Learned estimates of DFT results for known or invented materials (not calculations).

ML-DFT (r2SCAN) predicts that K2S2O7 (potassium pyrosulfate) [Pnma] has an elastic constant (C11) of 40 GPa.
ML-r²SCAN+rVV10 predicts that Ca12In4N3S [Im-3m] has an elastic constant (C11) of 94 GPa.
ML-DFT (r2SCAN) gives HfAs [Cmcm] an elastic constant (C11) of 225 GPa.
ML-DFT (r2SCAN) predicts that In3Ir(CN)3 [P2/m] has an elastic constant (C11) of 136 GPa.
ML-DFT (r2SCAN) predicts that Pt2As [P63/mmc] has an elastic constant (C11) of 281 GPa.
ML-r²SCAN+rVV10 predicts that La6ScSe8 [Fm-3m] has an elastic constant (C11) of 154 GPa.
ML-DFT (r2SCAN) gives Co3Ta7O19 [C2/c] an elastic constant (C11) of 314 GPa.
ML-DFT (r2SCAN) predicts that Y2AlZnCo2Ru4 [P4/mbm] has an elastic constant (C11) of 229 GPa.